Note: every value here is a machine-learned estimate of the named method's result; none was calculated or measured. Some random noise has been added.

With the ML-r2SCAN+rVV10 functional, the separation energy per unit area (after relaxation, impurity kept on the side that minimizes the energy) for lanthanum aluminate (10-10) coated with sodium (110), with 10.7 atoms/nm² of F at the boundary (remark: this method failed a lab check: a work of adhesion's change between two substrates) works out to 0.98 J m⁻².
In the case of a film of rhodium (111) on baddeleyite-structured zirconia (-111) with F at an areal density of 8.3 nm^-2 at the interface (remark: this method failed a lab check: a work of adhesion's change between two substrates), the interfacial work of separation from ML-r2SCAN+rVV10 is about 1.9 J m⁻².
The value we adopt for the ML-r2SCAN+rVV10 film-substrate work of separation (including relaxation, with the impurity remaining on the surface where it is more stable) of the nickel (111)/yttrium oxide (110) interface with 5.1e14 Cl atoms per square centimetre (remark: this method failed a lab check: a work of adhesion's change between two substrates) is 0.6 J m⁻².
This section concerns antimony (0001) on TaN-terminated ε-TaN-structured tantalum nitride (11-21) with F at an areal density of 5.7 nm^-2 between them (remark: not checked against measurements), whose relaxed work of separation in ML-r²SCAN is 0.03 J m⁻².
Evaluating the relaxed film-substrate work of separation for the AgMg (110)/molybdenum diboride (10-14) stack with N at a dose of 4.3e14 cm^-2 between the layers (remark: this method has passed no lab check, and failed one on pairs that react) with ML-r2SCAN+rVV10 gives about 3.2 J m⁻².
Evaluating the work of separation after relaxation for a layer of ruthenium (0001) on a substrate of cadmium fluoride (111) with F at 12.6 atoms per nm² sandwiched between them (remark: this method failed a lab check: a work of adhesion's change between two substrates) with ML-r2SCAN+rVV10 gives 0.7 J m⁻².
The ML-r2SCAN+rVV10 number for the relaxed interfacial work of separation of the cobalt (0001)/N-terminated molybdenum mononitride (11-20) boundary decorated with B at an areal density of 7.2 nm^-2 (remark: this method has passed no lab check, and failed one on pairs that react) is 1.69 J m⁻².
ML-r2SCAN+rVV10 puts the film-substrate work of separation (including relaxation, with the impurity remaining on the surface where it is more stable) for a layer of tin (100) on a substrate of hafnium germanate (001) with 0.40 ML of F sandwiched between them (remark: this method failed a lab check: a work of adhesion's change between two substrates) at 1.09 J m⁻².
According to ML-r2SCAN+rVV10, the relaxed work of separation (impurity left on the energetically preferred surface) for a film of iridium (111) on potassium chloride (001) with 0.80 ML of C at the interface (remark: this method failed a lab check: a work of adhesion's change between two substrates) equals 0.4 J m⁻².
The relaxed separation work (lower of the values for leaving the impurity on the film or on the substrate) for tungsten (110) bonded to SrO-terminated strontium titanate (001) with O at 13.2 atoms per nm² in between (remark: this method failed a lab check: a work of adhesion's change between two substrates), according to ML-r2SCAN+rVV10, is 0.96 J m⁻².
The ML-r²SCAN prediction for the interfacial work of separation of an interface holding B at a dose of 1.2e15 cm^-2 between antimony (0001) and palladium silicide (11-21) (remark: not checked against measurements) is 0.4 J m⁻².
According to ML-r²SCAN, the relaxed work of separation (cost per unit area of detaching the film, with the impurity on the more favourable face) for a layer of nickel (111) on a substrate of yttrium oxide (110) with H at a dose of 3.8e14 cm^-2 sandwiched between them (remark: not checked against measurements) equals about 1.2 J m⁻².
